Estimated by a model fitted to DFT

Compound; Space group; System; Theory; Result
theta-Al2O3; -; vacancy-tellurium pair (Vac_Al–Te_O); ML-estimated HSE06; binding energy (positive if they attract) (Te_O(+3) + v_Al(+1) → Te_O–v_Al(+4)) 7.8 eV
monoclinic HfO2; P21/c; Mo on Hf's site next to interstitial H; ML-HSE06; binding energy (positive if they attract) (Fermi level at mid-gap) -0.19 eV